Estimated by a model fitted to DFT

ML-predicted r2SCAN gives vacancy-mediated I_O (V_O partner) in charge state +3 in monoclinic ZrO2 a hopping barrier for long-range diffusion of 2.43 eV.
ML-HSE06 hybrid DFT gives a defect pair of Si at the O position and a vanadium interstitial in hexagonal La2O3 (space group P-3m1, trigonal) a pairing energy for (Si(O)-vanadium(i))•• from Si(O)× + vanadium(i)•• (energy cost of separating the pair) of 1.32 eV.